All results below come from a machine-learned surrogate that estimates what the named method would give; none is a calculation or measurement. Some random noise has been added.

The predicted relaxed work of separation for an interface holding 11.5 H atoms per square nanometre between Cr(110) and orthorhombic perovskite-type YAlO3(001) (remark: not checked against measurements), using surrogate r2SCAN, is about 1.3 J/m2.
According to surrogate r2SCAN, the segregation energy (best interface site versus semiconductor bulk, negative values favour pile-up) for Sn substituting for Si at the interface of Si(110) with an overlayer of ScAg (relaxed from COD 1509537) (remark: an idealized interface) equals about -0.4 eV.
According to surrogate r2SCAN, the work of separation (relaxed separated slabs minus the joined interface, per unit area, with the impurity on its preferred side) for the NiAl(110)/baddeleyite-type HfO2(111) stack with B at an areal density of 6.2 nm^-2 between the layers (remark: not checked against measurements) equals 1.3 J/m².
We report the surrogate r2SCAN relaxed interfacial work of separation for Ti-ended TiB2(0001) (aluminium diboride structure) coated with Bi(0001), with S at a dose of 9.5e14 cm^-2 at the boundary (remark: not checked against measurements) as 0.10 J/m².
Method: surrogate r2SCAN; property: work of adhesion (energy per area to part the interface into relaxed surfaces, leaving the impurity where the energy is lower); structure: rock salt-type TiN(001) covered first with a sheet density of 7.1e14 Cl atoms per cm² and then with Ag(111) (remark: not checked against measurements); value: 0.43 J/m².
Surrogate r2SCAN work of separation (relaxed separated slabs minus the joined interface, per unit area, with the impurity on its preferred side) for Ti-ended Mn5Si3-type Ti5Si3(0001) coated with Ta(110), with N at an areal density of 9.8 nm^-2 at the boundary (remark: not checked against measurements): 2.98 J/m2.
